Values estimated by a neural network for materials that may not exist:

Calculations on Cu1 Fe1 O4 Ti1 [#91] with ML-r2SCAN+U yield a band gap pressure coefficient of 0 meV/GPa.
With ML-r2SCAN+rVV10, we obtain for C₃₆H₃₄N₂NiP₆ [#2] a band gap pressure coefficient of -47 meV/GPa.
With ML-r2SCAN+U+rVV10, we obtain for lead(IV) fluoride [#1] a band gap pressure coefficient of -16 meV/GPa.
Calculations on Pb3Ge2O8 [C2] with ML-r²SCAN yield a band gap pressure coefficient of 8 meV/GPa.
With ML-r2SCAN+U+rVV10, we obtain for ordered Mg₀.₅Cd₀.₅Fe₂Br₄Cl₄ [#14] a band gap pressure coefficient of -48 meV/GPa.
Calculations on Ba1 Sb2 Zn2 [#62] with ML-r²SCAN yield a band gap pressure coefficient of -30 meV/GPa.
Calculations on P3 Y1 Zn3 [#194] with ML-r²SCAN yield a band gap pressure coefficient of -28 meV/GPa.
Calculations on RbHoO2 [R-3m] with ML-r²SCAN (remark: 4f levels left out) yield a band gap pressure coefficient of 6 meV/GPa.
With ML-r²SCAN, we obtain for LiCaP3O9 [Cc] a band gap pressure coefficient of 56 meV/GPa.
With ML-r2SCAN+rVV10, we obtain for Hg2 N1 O4 [#14] a band gap pressure coefficient of -41 meV/GPa.
With ML-r²SCAN, we obtain for Ca2 O3 W1 [#15] a band gap pressure coefficient of -5 meV/GPa.
Calculations on Co1 O3 Tl1 [#62] with ML-r2SCAN+U yield a band gap pressure coefficient of 11 meV/GPa.
With ML-r²SCAN, we obtain for Hf1 Lu1 N4 Ta1 [#14] a band gap pressure coefficient of -12 meV/GPa.
With ML-r2SCAN+U, we obtain for CuCdPt2O6 [Cmmm] a band gap pressure coefficient of 9 meV/GPa.
Calculations on NiAgGaF6 [P312] with ML-r²SCAN yield a band gap pressure coefficient of -55 meV/GPa.
Calculations on Sr3MgNb2O9 [P-3m1] with ML-r²SCAN yield a band gap pressure coefficient of 6 meV/GPa.
Calculations on Ge2 In1 Na6 Ni1 Sb1 Se8 [#1] with ML-r2SCAN+rVV10 yield a band gap pressure coefficient of -27 meV/GPa.
With ML-r2SCAN+rVV10, we obtain for C₇H₆CuMo₂N₄S₇ [#1] a band gap pressure coefficient of -37 meV/GPa.
With ML-r²SCAN, we obtain for In3 K1 S5 [#19] a band gap pressure coefficient of 46 meV/GPa.
Calculations on Cr2 O7 Ti2 [#2] with ML-r2SCAN+U yield a band gap pressure coefficient of -5 meV/GPa.
With ML-r2SCAN+U, we obtain for ZnCrIrO4 [Imma] a band gap pressure coefficient of 5 meV/GPa.
With ML-r²SCAN, we obtain for Ag1 As12 Si3 Sn2 Zn6 [#2] a band gap pressure coefficient of 12 meV/GPa.
With ML-r²SCAN, we obtain for BaGa2SiO6 [C2/c] a band gap pressure coefficient of 25 meV/GPa.
Calculations on Ba1 Co1 O5 Sb1 [#15] with ML-r2SCAN+U yield a band gap pressure coefficient of 17 meV/GPa.